Estimates for ideal, clean interfaces

1. Fm-3m SrCl2(110) on P21/c Ba3As14(010): ML-predicted r2SCAN+rVV10 W_sep 0.36 J/m2
2. Pnnm InS(101) with a P6_3/mmc Nb2GaC(0001) overlayer: ML-predicted r2SCAN+rVV10 (remark: this method failed a lab check: work of separation) W_sep 3.33 J/m2
3. I-42d CuGaS2(110) with a Fm-3m HfC(100) overlayer: ML-predicted r2SCAN+rVV10 (remark: this method failed a lab check: work of separation) W_sep 0.91 J/m2
4. P-62m Pt2Ge(11-21) on Pm-3m ZrIr3(111): ML-predicted r2SCAN+rVV10 W_sep 3.76 J/m2
5. Sc-terminated ScB2(0001) with a Sr(111) overlayer: ML-predicted r2SCAN+rVV10 (remark: this method has passed no lab check, and failed one on pairs that react) W_sep 1.39 J/m2
6. P6/mmm LaZn5(10-10) with a Pnma TiB(101) overlayer: ML-predicted r2SCAN+rVV10 W_sep 3.21 J/m2
7. C2/m TiO(001) with a Pbcn FeAl3Si2(110) overlayer: ML-predicted r2SCAN+rVV10 W_sep 2.33 J/m2
8. Pnma LaAsTe(001) with a P4/mmm MnPt(001) overlayer: ML-predicted r2SCAN+rVV10 (remark: this method failed a lab check: work of separation) W_sep 2.04 J/m2
9. Cmcm CaAg(010) with a Pm-3m YMg(100) overlayer: ML-predicted r2SCAN+rVV10 W_sep 1.42 J/m2
10. P-42_1m BaSe3(001) with a Pm-3n Mo3Ga(110) overlayer: ML-predicted r2SCAN+rVV10 (remark: this method failed a lab check: work of separation) W_sep 3 J/m2
11. Au(111) on KMgF3(110) (cubic perovskite structure): ML-predicted r2SCAN+rVV10 (remark: this method failed a lab check: a work of adhesion's change between two substrates) W_sep 0.42 J/m2
12. Li(110) on In2O3(11−20) (corundum structure): ML-predicted r2SCAN+rVV10 (remark: this method failed a lab check: a work of adhesion's change between two substrates) W_sep 2.88 J/m2
13. HfSiO4(101) with a Na(110) overlayer: ML-predicted r2SCAN+rVV10 (remark: this method failed a lab check: a work of adhesion's change between two substrates) W_sep 1.05 J/m2
14. R-3m As(0001) on C2/m Ni3Sn4(100): ML-predicted r2SCAN+rVV10 W_sep 1.44 J/m2
15. I4/mcm Ni2B(211) on Fd-3m MgCu2(110): ML-predicted r2SCAN+rVV10 W_sep 3.45 J/m2
16. Pnma Ca2Si(100) with a P2_12_12_1 KAs(001) overlayer: ML-predicted r2SCAN+rVV10 W_sep 0.68 J/m2
17. Fm-3m Li2Te(110) on Pnma YScO3(100): ML-predicted r2SCAN+rVV10 W_sep 0.91 J/m2
18. R3m MoS2(0001) on P-62m CaAgAs(10-10): ML-predicted r2SCAN+rVV10 W_sep 0.65 J/m2
19. Pm-3m ScAl3(110) on Pnma Co2Si(001): ML-predicted r2SCAN+rVV10 W_sep 3.41 J/m2
20. Fm-3m YH2(111) with a Fm-3m ThN(100) overlayer: ML-predicted r2SCAN+rVV10 W_sep 1.17 J/m2
21. P21/m TaSe3(001) on Fm-3m Pb(110): ML-predicted r2SCAN+rVV10 W_sep 0.72 J/m2
22. P-3m1 CaI2(0001) with a Pnma Fe3C(010) overlayer: ML-predicted r2SCAN+rVV10 (remark: this method failed a lab check: work of separation) W_sep 0.08 J/m2
23. P4/nmm BiOBr(001) with a Pm-3m RbAu(110) overlayer: ML-predicted r2SCAN+rVV10 W_sep 0.37 J/m2
24. P6/mmm NdGa2(10-12) on P4/nmm LaOF(100): ML-predicted r2SCAN+rVV10 (remark: this method failed a lab check: work of separation) W_sep 1.34 J/m2
25. Fm-3m Mg2Si(110) with a Cc Ga2Se3(010) overlayer: ML-predicted r2SCAN+rVV10 W_sep 0.98 J/m2
26. P21/c MoO2(010) on P3121 GaPO4(0001): ML-predicted r2SCAN+rVV10 (remark: this method failed a lab check: work of separation) W_sep 1.52 J/m2
27. Im-3m Fe(110) with a Pm-3m RuAl(100) overlayer: ML-predicted r2SCAN+rVV10 W_sep 4.87 J/m2
28. P-6m2 MoC(10-10) with an I4_1md NbAs(103) overlayer: ML-predicted r2SCAN+rVV10 W_sep 2.37 J/m2
29. B-terminated ZrB2(0001) with an Y(0001) overlayer: ML-predicted r2SCAN+rVV10 (remark: this method has passed no lab check, and failed one on pairs that react) W_sep 5.33 J/m2
30. P6_3/mmc Ti2AlN(0001) with a Pm-3m Sr3SnO(110) overlayer: ML-predicted r2SCAN+rVV10 W_sep 1.43 J/m2
31. P-62m Pd2Si(10-10) with a P2_1/m Ir4Si5(10-1) overlayer: ML-predicted r2SCAN+rVV10 W_sep 3.41 J/m2
32. Fm-3m ScAs(100) with an I4/mmm TaNi2(112) overlayer: ML-predicted r2SCAN+rVV10 W_sep 2.53 J/m2